{"compound": "Ba2Cu2In", "space_group": "C2/c, #15", "method": "ML-DFT (r2SCAN)", "single-crystal elastic constant C12 [GPa]": 23}
{"compound": "K6MgV7Au9", "space_group": "Pmmn, #59", "method": "ML-DFT (r2SCAN)", "single-crystal elastic constant C12 [GPa]": 22}
{"compound": "Pt9Zn2Pd", "space_group": "Pbcn, #60", "method": "ML-DFT (r2SCAN)", "single-crystal elastic constant C12 [GPa]": 209}
{"compound": "Hf4NbN5", "space_group": "I4/m, #87", "method": "ML-DFT (r2SCAN)", "single-crystal elastic constant C12 [GPa]": 159}
{"compound": "Bi3PdZn3", "space_group": "Imm2", "method": "ML-DFT (r2SCAN)", "single-crystal elastic constant C12 [GPa]": 46}
{"compound": "WH", "space_group": "P63/mmc, #194", "method": "ML-DFT (r2SCAN)", "single-crystal elastic constant C12 [GPa]": 203}
{"compound": "Sr3CeMnCrO8", "space_group": "Amm2, #38", "method": "ML-r2SCAN+U", "single-crystal elastic constant C12 [GPa]": 87}
{"compound": "Pd2PtTe2", "space_group": "Ibam, #72", "method": "ML-DFT (r2SCAN)", "single-crystal elastic constant C12 [GPa]": 91}
{"compound": "MgVPdSn", "space_group": "F-43m, #216", "method": "ML-DFT (r2SCAN)", "single-crystal elastic constant C12 [GPa]": 93}
{"compound": "BaSrCa6Ge4", "space_group": "Pmc21", "method": "ML-DFT (r2SCAN)", "single-crystal elastic constant C12 [GPa]": 21}
{"compound": "Mg2ZnCO4", "space_group": "I-42m, #121", "method": "ML-r2SCAN+U", "single-crystal elastic constant C12 [GPa]": 93}
{"compound": "Cu2PdF5", "space_group": "Pbcm, #57", "method": "ML-r2SCAN+U", "single-crystal elastic constant C12 [GPa]": 44}
{"compound": "BaLa2Ir6Ge6", "space_group": "I4/mmm, #139", "method": "ML-DFT (r2SCAN)", "single-crystal elastic constant C12 [GPa]": 92}
{"compound": "CaCo3Si2", "space_group": "P6/mmm, #191", "method": "ML-DFT (r2SCAN)", "single-crystal elastic constant C12 [GPa]": 78}
{"compound": "Hf4VC4", "space_group": "I4/m, #87", "method": "ML-DFT (r2SCAN)", "single-crystal elastic constant C12 [GPa]": 102}
{"compound": "Ni4Rh3Ir4", "space_group": "I4/mmm, #139", "method": "ML-DFT (r2SCAN)", "single-crystal elastic constant C12 [GPa]": 176}
{"compound": "FrCsBa2Nb4Bi6Se6", "space_group": "P4mm, #99", "method": "ML-DFT (r2SCAN)", "single-crystal elastic constant C12 [GPa]": 28}
{"compound": "Y5Mg4In", "space_group": "P4/mmm, #123", "method": "ML-DFT (r2SCAN)", "single-crystal elastic constant C12 [GPa]": 38}
{"compound": "Ag6V2O7", "space_group": "I41/acd", "method": "ML-DFT (r2SCAN)", "single-crystal elastic constant C12 [GPa]": 73}
{"compound": "Cs3TePtSe4", "space_group": "P-62m, #189", "method": "ML-DFT (r2SCAN)", "single-crystal elastic constant C12 [GPa]": 13}
{"compound": "Ti5Rh3", "space_group": "P4/mmm, #123", "method": "ML-DFT (r2SCAN)", "single-crystal elastic constant C12 [GPa]": 136}
{"compound": "Nd2Rh2Mn", "space_group": "Immm, #71", "method": "ML-DFT (r2SCAN)", "single-crystal elastic constant C12 [GPa]": 81}
{"compound": "Mg2SrMnO4", "space_group": "I-42m, #121", "method": "ML-r2SCAN+U", "single-crystal elastic constant C12 [GPa]": 91}
{"compound": "TiTaCu2Si4", "space_group": "P4mm", "method": "ML-DFT (r2SCAN)", "single-crystal elastic constant C12 [GPa]": 114}
{"compound": "Ba2SrIn2Sb4", "space_group": "C2/m, #12", "method": "ML-r2SCAN+rVV10", "single-crystal elastic constant C12 [GPa]": 22}
{"compound": "BaMnSi4", "space_group": "Pmma, #51", "method": "ML-DFT (r2SCAN)", "single-crystal elastic constant C12 [GPa]": 43}
{"compound": "SrCa3Ge2", "space_group": "P6/mmm, #191", "method": "ML-DFT (r2SCAN)", "single-crystal elastic constant C12 [GPa]": 22}
{"compound": "BaSrLa2Re2N8", "space_group": "C2, #5", "method": "ML-DFT (r2SCAN)", "single-crystal elastic constant C12 [GPa]": 56}
{"compound": "SrMg4Co2", "space_group": "I-43m, #217", "method": "ML-DFT (r2SCAN)", "single-crystal elastic constant C12 [GPa]": 27}
{"compound": "Zr3Nb3Ge2B", "space_group": "P-62m, #189", "method": "ML-DFT (r2SCAN)", "single-crystal elastic constant C12 [GPa]": 100}
{"compound": "BiCrTeO6", "space_group": "P-31c", "method": "ML-r2SCAN+U", "single-crystal elastic constant C12 [GPa]": 130}
{"compound": "NbTaZnAl", "space_group": "F-43m, #216", "method": "ML-DFT (r2SCAN)", "single-crystal elastic constant C12 [GPa]": 172}